# Estimates from a network trained on simulations for materials that may not exist (not calculations)

strontium(111) in contact with tantalum carbide (110) (rock salt structure)
functional: ML-r2SCAN+rVV10
remark: this method failed a lab check
interfacial work of separation: 2.8 J/m²

AgLaSeSrTe₂ (Cmcm)
functional: ML-r2SCAN and r2SCAN+rVV10
total (electronic + ionic) dielectric constant: 15

AtBiCl₂ (C2/m), (100) facet
functional: ML-r2SCAN+rVV10
ionization potential: 6.8 eV

Mn₂Pd₄Pt₇Sn₃Sr₂ (Cmmm)
functional: ML-r²SCAN
plasma frequency ωp: 3.0 eV